Machine-learning estimates, not calculations

We ran ML-r2SCAN+rVV10 on Si3Ge(112) [diamond structure (110)] on top of MoO3(100) and found that its work of separation (WoS) is 1.64 J/m2.
We ran ML-r2SCAN+rVV10 on TiSi2(010) (Cmcm) on top of KF(100) (remark: this method failed a lab check: work of separation) and found that its work of separation (WoS) is 0.42 J/m2.